Learned estimates of DFT results for known or invented materials (not simulated directly)

We ran ML-DFT (r2SCAN) on monoclinic CaRh2In2 in P21/m, no. 11 and found that its bulk modulus is 91 GPa.
We ran ML-DFT-PBEsol on K2RbBi2NbV2O12 in C2/c and found that its predicted bandgap is 2.86 eV.
When amorphous Ti0.14C0.8O0.06 (2.831 g/cc) is calculated with ML-r²SCAN+rVV10 (remark: a learned potential made the glass), the elastic modulus (E) is 411 GPa.
We ran ML-r²SCAN+rVV10 with HSE06 band edges on a fluorine-for-sulfur substitution in monoclinic TiS3 in P21/m, no. 11 (at the allowed chemical potentials that minimize its formation energy) (remark: further charges may be stable) and found that its defect formation energy with EF halfway between the VBM and CBM is 0.92 eV.
We ran ML-r²SCAN+rVV10 with HSE06 band edges on YAlO3(001) deposited on LiI(110) and found that its VBO (YAlO3 relative to LiI) is -1.58 eV.
When amorphous Al0.64Mg0.2B0.08Si0.08O1.44 is calculated with ML-r²SCAN+rVV10 (remark: a learned potential made the glass), the mass density (ρ) is 2.95 g/cm³.
When rhombohedral PdBrI in R-3, no. 148 is calculated with ML-HSE06+D3, the ΔHf is -0.30 eV/atom.
When tetragonal Co5ClO3F7 in P42cm, no. 101 is calculated with ML-r²SCAN+U+rVV10, the average electron effective mass is 14.7 m₀.